# Properties predicted by machine learning for real and hypothetical materials

According to ML-r2SCAN+rVV10, amorphous Si81Ca19 oxynitride with 80% N (remark: a learned potential made the glass) has a gravimetric density of 2.94 g/cm3.

At the ML-r2SCAN+rVV10 level, melt-quenched amorphous Y₄₈Mg₄Te₄₈ (remark: a learned potential made the glass) shows a gravimetric density of 5.35 g/cm3.

At the ML-r2SCAN+rVV10 level, melt-quenched amorphous 83.7TeO₂-16.3Al₂O₃ (mol%) (remark: a learned potential made the glass) shows a gravimetric density of 4.98 g/cm3.

At the ML-r2SCAN+rVV10 level, melt-quenched amorphous W₀.₆₉Nb₀.₃₁O₂.₂₁₃N₀.₄₂₁ (remark: a learned potential made the glass) shows a gravimetric density of 5.63 g/cm3.

At the ML-r2SCAN+rVV10 level, melt-quenched amorphous Zn₂₆Sb₃₄Se₄₀ (remark: a learned potential made the glass) shows a gravimetric density of 5.38 g/cm3.

According to ML-r2SCAN+rVV10, amorphous Al39Hf31Si30 oxynitride with 40% N (remark: a learned potential made the glass) has a gravimetric density of 5.47 g/cm3.

At the ML-r2SCAN+rVV10 level, amorphous Sn62Ga17Sb13Zn8 oxide (remark: a learned potential made the glass) shows a gravimetric density of 6.31 g/cm3.

According to ML-r2SCAN+rVV10, melt-quenched amorphous 75.8ZnO-18Al₂O₃-6.2Ga₂O₃ (mol%) (remark: a learned potential made the glass) has a gravimetric density of 4.66 g/cm3.

At the ML-DFT (r2SCAN) level, a-Fe₈₃Zr₂Si₇B₈ (remark: a learned potential made the glass) shows a gravimetric density of 7.28 g/cm3.

According to ML-DFT (r2SCAN), a-Ti₇₂Si₂₈ (remark: a learned potential made the glass) has a gravimetric density of 4.36 g/cm3.

At the ML-r2SCAN+rVV10 level, amorphous S77Si20La3 oxide (remark: a learned potential made the glass) shows a gravimetric density of 2.83 g/cm3.

At the ML-r2SCAN+rVV10 level, melt-quenched amorphous 68SiO₂-28.9GeO₂-3.1P₂O₅ (mol%) (remark: a learned potential made the glass) shows a gravimetric density of 2.65 g/cm3.

At the ML-r2SCAN+rVV10 level, melt-quenched amorphous 84.4ZnO·11.1Ga₂O₃·4.4SnO₂ (remark: a learned potential made the glass) shows a gravimetric density of 5.52 g/cm3.

At the ML-r2SCAN+rVV10 level, melt-quenched amorphous 24.2Ta₂O₅-42.2HfO₂-33.5SiO₂ (mol%) (remark: a learned potential made the glass) shows a gravimetric density of 6.60 g/cm3.

At the ML-r2SCAN+rVV10 level, melt-quenched amorphous Ge₂₇Se₆₅S₈ (remark: a learned potential made the glass) shows a gravimetric density of 3.95 g/cm3.

According to ML-r2SCAN+rVV10, melt-quenched amorphous As₄₉Te₃₃Se₁₈ (remark: a learned potential made the glass) has a gravimetric density of 5.05 g/cm3.

According to ML-r2SCAN+rVV10, melt-quenched amorphous 67.4SiO₂-27.4GeO₂-5.3Al₂O₃ (mol%) (remark: a learned potential made the glass) has a gravimetric density of 2.65 g/cm3.

According to ML-r2SCAN+rVV10, melt-quenched amorphous 44.4MgO-44.4SiO₂-6.1La₂O₃-5K₂O (mol%) (remark: a learned potential made the glass) has a gravimetric density of 3.25 g/cm3.

According to ML-r2SCAN+rVV10, melt-quenched amorphous Ca₅Te₆₄Se₃₁ (remark: a learned potential made the glass) has a gravimetric density of 5.31 g/cm3.

At the ML-r2SCAN+rVV10 level, melt-quenched amorphous In₂₃Ge₁₇Te₄₅Se₁₅ (remark: a learned potential made the glass) shows a gravimetric density of 5.53 g/cm3.

At the ML-r2SCAN+rVV10 level, amorphous Nb37Ba34La29 oxide (remark: a learned potential made the glass) shows a gravimetric density of 5.33 g/cm3.

According to ML-r2SCAN+rVV10, amorphous Hf47Zr23Mg19Al11 oxide (remark: a learned potential made the glass) has a gravimetric density of 7.06 g/cm3.

According to ML-r2SCAN+rVV10, melt-quenched amorphous 70SrO-30SnO₂ (mol%) (remark: a learned potential made the glass) has a gravimetric density of 5.06 g/cm3.

At the ML-r2SCAN+rVV10 level, amorphous Sb65Ge15In13Y7 oxide (remark: a learned potential made the glass) shows a gravimetric density of 5.75 g/cm3.